A fitted model's guesses for materials that may not exist (not calculations):

crystal	theory	remark	Young's modulus of elasticity [GPa]
amorphous Ga57Zn43 oxide	ML-r2SCAN+rVV10	a learned potential made the glass	99
amorphous Ge18Ag24Si58	ML-r2SCAN+rVV10	a learned potential made the glass	84
amorphous Hf45S42P13 oxide	ML-r2SCAN+rVV10	a learned potential made the glass	68
amorphous 37La2O3-34.2MgO-28.8TiO2 (mol%)	ML-r2SCAN+rVV10	a learned potential made the glass	93
amorphous 84SnO2-6.4Ga2O3-5.3TiO2-4.3WO3 (mol%)	ML-r2SCAN+rVV10	a learned potential made the glass	125
amorphous Ge25As9Te66	ML-r2SCAN+rVV10	a learned potential made the glass	20.6
amorphous 40.5Ta2O5-28.8Bi2O3-10.8La2O3-19.8ZrO2 (mol%)	ML-r2SCAN+rVV10	a learned potential made the glass	77
amorphous Hf71Lu29 oxynitride with 20% N	ML-r2SCAN+rVV10	a learned potential made the glass	145
amorphous Ge31P23Ni22Te24	ML-r2SCAN+rVV10	a learned potential made the glass	46.6
amorphous 63.1TiO2-19P2O5-17.9GeO2 (mol%)	ML-r2SCAN+rVV10	a learned potential made the glass	73
amorphous Bi87Al13 oxynitride with 50% N	ML-r2SCAN+rVV10	a learned potential made the glass	49.6
Fe45B32Co23 glass	ML-r²SCAN	a learned potential made the glass; the modulus is about 15% above a fully relaxed glass's	207
amorphous Al53Mg23Si24 oxide	ML-r2SCAN+rVV10	a learned potential made the glass	119
amorphous 77Al2O3-23Ta2O5 (mol%)	ML-r2SCAN+rVV10	a learned potential made the glass	142
amorphous 48.7In2O3-19.3La2O3-31.9SnO2 (mol%)	ML-r2SCAN+rVV10	a learned potential made the glass	100
amorphous 89SiO2-6HfO2-5BaO (mol%)	ML-r2SCAN+rVV10	a learned potential made the glass	65